formula  space group  theory  result
Ga2AsP(001) [P-4m2] [zincblende (100)] deposited on BaTe3(100) [P-421m]  -  ML-r2SCAN+rVV10 with HSE06 band edges  VBO (Ga2AsP relative to BaTe3) 0.33 eV
triclinic Al1 Cd1 Li1 Te3  P-1  ML-r2SCAN+rVV10  average electron effective mass 0.33 m₀